Within ML-DFT-r2SCAN, CdO5Pr2Sr (space group I4/mcm) is found to have a wavenumber of the highest-lying longitudinal polar phonon of 613 cm⁻¹. F13Hf2Na5 (space group C2/m) was studied in ML-DFT-r2SCAN, where its wavenumber of the highest-lying longitudinal polar phonon equals 586 cm⁻¹. Within ML-DFT-r2SCAN, Ga5O12Tl3 (space group R3) is found to have a wavenumber of the highest-lying longitudinal polar phonon of 655 cm⁻¹. Within ML-r²SCAN+rVV10 and r²SCAN, AlF3Se2 (space group C2/c) is found to have a wavenumber of the highest-lying longitudinal polar phonon of 795 cm⁻¹. OSeSn (space group I4) was studied in ML-r²SCAN and r²SCAN+rVV10, where its wavenumber of the highest-lying longitudinal polar phonon equals 653 cm⁻¹. NiO5Te2 (space group Cmcm) was studied in ML-r²SCAN+U and HSE06, where its wavenumber of the highest-lying longitudinal polar phonon equals 814 cm⁻¹. Within ML-DFT-r2SCAN, LaNb7O19 (space group P-6c2) is found to have a wavenumber of the highest-lying longitudinal polar phonon of 934 cm⁻¹. Within ML-DFT-r2SCAN, Gd2O7PbZr (space group Imma) is found to have a wavenumber of the highest-lying longitudinal polar phonon of 704 cm⁻¹. Within ML-DFT-r2SCAN, CaLi2S2 (space group P-3m1) is found to have a wavenumber of the highest-lying longitudinal polar phonon of 458 cm⁻¹. Within ML-DFT-r2SCAN, Mo2NiO12V2 (space group P21/c) is found to have a wavenumber of the highest-lying longitudinal polar phonon of 1060 cm⁻¹. Within ML-r²SCAN+U+rVV10 and HSE06, ScCl3 (space group P-1) is found to have a wavenumber of the highest-lying longitudinal polar phonon of 393 cm⁻¹. GeO2Sr2Te2 (space group P21/m) was studied in ML-r²SCAN+rVV10 and r²SCAN, where its wavenumber of the highest-lying longitudinal polar phonon equals 707 cm⁻¹. Tl3SbO3 (space group R3m) was studied in ML-r²SCAN+rVV10 and r²SCAN, where its wavenumber of the highest-lying longitudinal polar phonon equals 640 cm⁻¹. Within ML-r²SCAN and PBEsol+U, stannite Cu2FeSnTe4 is found to have a wavenumber of the highest-lying longitudinal polar phonon of 211 cm⁻¹. Within ML-r²SCAN and r²SCAN+rVV10, InSBr (space group Pnma) is found to have a wavenumber of the highest-lying longitudinal polar phonon of 332 cm⁻¹. Sr2Ti6O13 (space group C2/m) was studied in ML-r²SCAN+U and HSE06, where its wavenumber of the highest-lying longitudinal polar phonon equals 907 cm⁻¹.